* SiSe2 (space group Ibam), N on Se's site: an ML model of the study of a defect (r2SCAN+rVV10, against HSE06's band edges) (remark: further charges may be stable) energy of formation of the defect with the Fermi energy at the gap centre, in the growth limit that favours it 2.34 eV
* K4Mg3Cl10 (space group I4/mmm): ML-r2SCAN+U+rVV10 electron band mass 0.45 mₑ
* Tm4NiGe2Pd (space group Cm): ML-r2SCAN, quasi-harmonic to first order average linear CTE at 300 K (r2SCAN) 11.4 ppm/K
* zirconium tin selenide (Zr3Sn2Se2) (space group R-3m): ML-r2SCAN formation enthalpy -0.92 eV per atom
* Sr2PdSb2 (space group C2/m), (51-2) surface: ML-r2SCAN+rVV10 workfunction 3.57 eV
* Os(0001)/CaTiO3(001): ML-r2SCAN+rVV10 with HSE06 band edges Φ_Bn 0.34 eV
* Ba2Ta2O7 (space group Fd-3m): ML-r2SCAN and HSE06 high-frequency dielectric constant 4.47
* strontium manganese sulfide (SrMn2S3) (space group Cmcm): ML-HSE06 estimated band gap E_g 2.68 eV
* YNi3 in contact with c-BN(001): ML-r2SCAN γ_int 3.17 J/m2
* PbTi0.25Ge0.75O3–CaZrO3 heterointerface, (001) orientation, at the in-plane lattice constant of LSAT: an ML model of a dielectric-dependent hybrid+SOC (remark: this method failed a lab check) VBM of PbTi0.25Ge0.75O3 relative to CaZrO3 1.18 eV
* CuZnSc2GaO6 (space group P2/m): ML-r2SCAN (remark: without LO-TO splitting) highest phonon wavenumber at q = 0 (without LO–TO splitting) 701 1/cm
* nickel cobalt germanide (Ni2CoGe) (space group I4/mmm): ML-r2SCAN modulus of rigidity (G) 82 GPa
* Hf2TaTiIn15Au15 (space group P4/mmm): ML-r2SCAN, quasi-harmonic to first order average linear CTE at 300 K (r2SCAN) 16.5 ppm/K
* aluminum zinc rhodium oxide (AlZnRhO4) (space group P-1), O vacancy diffusion, ion charge: -2, path: the easiest: ML-r2SCAN on a learned potential's paths activation barrier for hopping 1.50 eV
* InAlP (56.25% In)–InGaP (68.75% In) heterointerface, (001) orientation, at the in-plane lattice constant of In0.375Al0.625As: ML-HSE06+SOC (remark: this method failed a lab check) CBM of In0.6875Ga0.3125P relative to In0.5625Al0.4375P -0.30 eV
* intermetallic LaPt2Zn4 (space group P42/mnm), (210) surface: ML-r2SCAN workfunction 3.66 eV
* Mg8PtSn2 (space group Immm), (111) surface: ML-r2SCAN surface formation energy 0.67 J/m2
* BaTiO3–Y0.5Bi0.5GaO3 heterointerface, (001) orientation, at the in-plane lattice constant of SrTiO3: an ML model of a dielectric-dependent hybrid+SOC (remark: this method failed a lab check) VBM of BaTiO3 relative to Y0.5Bi0.5GaO3 -0.70 eV
* Hf3Te2(001) (I4/mmm)/Mg3Nb6O11(11-20) (P-3m1) stack: ML-r2SCAN+rVV10 with HSE06 band edges (remark: this method failed a lab check) Φ_Bn 0.68 eV
* TiVGe4 (space group Immm): ML-r2SCAN formation enthalpy -0.26 eV per atom
* CuAsS3 (space group P42/mnm), (101) surface: ML-r2SCAN+rVV10 ionisation energy 5.36 eV
* largely disordered MgSr/HfSiO4 gate stack: ML-r2SCAN (remark: a learned potential made the glass) unrelaxed work of adhesion 2.56 J/m2
* amorphous Si34Ga35Zn21W10 oxide: ML-r2SCAN (remark: a learned potential made the glass) DC dielectric constant 7.9
* amorphous Si53B32Mg10Na5 oxide: ML-r2SCAN+rVV10 (remark: a learned potential made the glass) Young's modulus (Y) 51.5 GPa
* indium actinium oxide (In3AcO6) (space group R-3): ML-r2SCAN ε_∞ (r2SCAN) 4.16
* MoSi2 on AlGaN2(000-1): ML-r2SCAN with HSE06 band edges (remark: this method failed a lab check) Φ_Bn 0.77 eV
* Cs2SiTe3 (space group P21/c), (010) surface: ML-r2SCAN surface formation energy 0.11 J/m2
* TiSnSe2O8 (space group P-1): ML-r2SCAN ε_∞ (r2SCAN) 4.20
* bismuth copper tin sulfide (BiCuSnS4) (space group P63mc): ML-HSE06 estimated band gap E_g 0.59 eV
* Sr3ScIn3Ga2Sb8 (space group C2): ML-r2SCAN ε_∞ (r2SCAN) 14.3
* In0.1875Al0.6875Ga0.125As/In0.625Ga0.375P on GaAs(110): ML-HSE06+SOC (remark: this method failed a lab check) VBM of In0.1875Al0.6875Ga0.125As relative to In0.625Ga0.375P 0.12 eV
* scandium hafnium nitride (ScHf3N5) (space group Cmcm): ML-r2SCAN average linear thermal expansivity at T = 300 K 6.8 ppm/K